formula, space group, system, functional, remark, result
ordered Bi2Te4Mo1.5W1.5, "I-4, no. 82", -, ML-r²SCAN, -, electron effective mass 0.7 m_e
Bi2W2O9, Pbcn, "Cl on O's site, in the growth that favours it most", ML-r2SCAN with HSE06 band edges, further charges may be stable, formation energy with Fermi level in mid gap 0.9 eV
In2S2, "C2/c, no. 15", calculated at 300 K, ML-r2SCAN+rVV10, -, isotopically pure lattice thermal conductivity 5 W/(m K)
MnK2As2Se6, "P2_1/c, no. 14", -, ML-HSE06, -, electronic permittivity 5.5
amorphous SiO2/HfO2 interface modified by an oxide layer of 50 at.% Ga and 50 at.% Sn on a cation basis, -, -, ML-r²SCAN, a learned potential made the glass; this method failed a lab check; the HfO2 is largely crystalline, threshold shift 0.04 V
"PdS2 (001) (Pbca) grown on SnO2 (101) (P4_2/mnm), coincidence cell 2", -, -, ML-r2SCAN+rVV10 with HSE06 band edges, -, valence offset (film less substrate) 2.5 eV
LaVNiP2, I212121, -, ML-r²SCAN, -, plasma frequency 1.4 eV
Te4O9 (0001) (R-3) grown on SrH2 (001) (Pnma), -, -, ML-r2SCAN+rVV10 with HSE06 band edges, -, valence offset (film less substrate) -1.7 eV
WP2 (111) (Cmc2_1)/MgO (100) (Fm-3m) interface, -, -, ML-r2SCAN+rVV10 with HSE06 band edges, this method failed a lab check, electron barrier 3.8 eV
ZnCu8(110) surface, "I4/mmm, no. 139", -, ML-r²SCAN, -, surface energy 1.7 J/m2
amorphous Ga44Ta39Ge17 oxide, -, -, ML-r²SCAN, a learned potential made the glass, static dielectric constant 12
CoAl(110) on TaB(111) (CrB structure), -, -, ML-r2SCAN+rVV10, this method failed a lab check, work of separation 4.3 J/m²
CGSe, "I-42d, no. 122", "pair of Cu_Ga and Ga_Cu antisite defects, charge: 0", ML-r²SCAN, -, energy to exchange two nearby atoms 1.0 eV
YIn3/Cd2SeTe (001), -, -, ML-r²SCAN, -, interface energy -0.4 J/m²
CsTaNb2O8, Cmc21, -, ML-HSE06, -, predicted band gap 4.2 eV
lanthanum polyphosphate(110) surface, "C222_1, no. 20", from the bulk band edges, ML-r²SCAN, -, ionization potential 6.8 eV
amorphous Se84Ga16 oxide, -, -, ML-r²SCAN, a learned potential made the glass, static dielectric constant 9
melt-quenched amorphous B31Ge43Te26, -, -, ML-r²SCAN, a learned potential made the glass, static dielectric constant 21
Ta3SiTi(101) surface, "Cmcm, no. 63", -, ML-r²SCAN, -, work function 4.2 eV
LaBi2ScO, P4/mmm, -, ML-r²SCAN, -, plasma frequency 4.4 eV
CuLiAs2Te4, "I-4, no. 82", -, ML-HSE06, -, formation energy -0.2 eV/atom
Ge(TeO3)2, P21/c, Al on Ge's site, ML-r2SCAN with HSE06 band edges, further charges may be stable, transition level above valence band (0/-1) 1.3 eV
bilayer TaRuTe3, -, -, ML-r2SCAN+rVV10, this method failed a lab check, work of separation 0.35 J/m²
BiBa2, "I4/mmm, no. 139", -, ML-r2SCAN+rVV10, -, bulk modulus 24 GPa
"interface of ZnTe with InAsSb (12.5% Sb), pseudomorphic on InAs(001)", -, -, ML-HSE06 with spin–orbit coupling, this method failed a lab check, hole barrier from the first layer into the second -0.2 eV
P6/mmm MgB2(0001) on Fm-3m TiN(100), -, -, ML-r2SCAN+rVV10, this method failed a lab check, work of separation 2.8 J/m²
a-Fe19Ir40W41, -, -, ML-r²SCAN, a learned potential made the glass, density 16.2 g/cm³
Ta3Au on β-Ga2O3(-201), -, -, ML-r2SCAN with HSE06 band edges, this method failed a lab check, electron barrier -0.2 eV
"film of CuI (10-10) (P6_3mc) on CaZrO3 (010) (Pnma), coincidence cell 2", -, -, ML-r2SCAN+rVV10, this method failed a lab check, work of separation 0.6 J/m²
melt-quenched amorphous Hf0.78Ti0.22O2, -, -, ML-r2SCAN+rVV10, a learned potential made the glass, Young's modulus 146 GPa
melt-quenched amorphous Si0.77W0.23O2.23, -, -, ML-r2SCAN+rVV10, a learned potential made the glass, density 3.2 g/cm³
Zn3Ag4, "I4/mmm, no. 139", -, ML-r²SCAN, -, predicted band gap 0.0 eV